Machine-learning estimates, not calculations

crystal & functional & remark & ideal work of separation [J/m2] \\
\hline
film of tetragonal Hf$_5$Te$_4$(100) on cubic zirconium dodecaboride (110) & surrogate r²SCAN+rVV10 & - & 1.99 \\
film of orthorhombic YGe(010) on β-Ta$_2$N(10$\bar{1}$0) & surrogate r²SCAN+rVV10 & - & 2.78 \\
film of monoclinic indium tantalate (010) on orthorhombic dicalcium silicide (001) & surrogate r²SCAN+rVV10 & - & 1.84 \\
I41md TaAs(101) on Immm Na2PtO2(001) & surrogate r²SCAN+rVV10 & this method failed a lab check: work of separation & 0.71 \\
film of tetragonal bismuth oxybromide (001) on rhombohedral sodium lutetium sulfide (10$\bar{1}$4) & surrogate r²SCAN+rVV10 & - & 0.45 \\
film of bcc chromium(100) on tetragonal silver aluminum sulfide (110) & surrogate r²SCAN+rVV10 & this method failed a lab check: work of separation & 1.78 \\
film of hexagonal niobium nitride (10$\bar{1}$2) on hexagonal Ti$_3$Se$_4$(10$\bar{1}$0) & surrogate r²SCAN+rVV10 & - & 2.46 \\
film of hexagonal LaCu$_2$(10$\bar{1}$1) on B2 SmRh(110) & surrogate r²SCAN+rVV10 & - & 2.29 \\
cerium(001) in contact with polar orthorhombic hafnia-structured hafnium oxide (210) & surrogate r²SCAN+rVV10 & this method failed a lab check: a work of adhesion's change between two substrates & 1.82 \\
film of hexagonal hafnium diboride (0001) on bct indium(101) & surrogate r²SCAN+rVV10 & - & 3.02 \\
CuZn(110) in contact with TaN-terminated ε-TaN-structured tantalum nitride (0001) & surrogate r²SCAN+rVV10 & this method has passed no lab check, and failed one on pairs that react & 2.05 \\
Pmmn Ag3Sn(001) on Cmc21 WP2(010) & surrogate r²SCAN+rVV10 & - & 1.21 \\
film of cubic Sc$_3$InN(110) on cubic rubidium sulfide (110) & surrogate r²SCAN+rVV10 & this method failed a lab check: work of separation & 0.86 \\
P6222 NbGe2(10-10) on P4/mmm FeNi(001) & surrogate r²SCAN+rVV10 & - & 3.24 \\
ruthenium aluminide (110) in contact with brookite-structured titanium dioxide (110) & surrogate r²SCAN+rVV10 & this method failed a lab check: a work of adhesion's change between two substrates & 1.26 \\
film of trigonal hafnium disulfide (0001) on silicon carbide (100) (F$\bar{4}$3m) & surrogate r²SCAN+rVV10 & - & 1.39 \\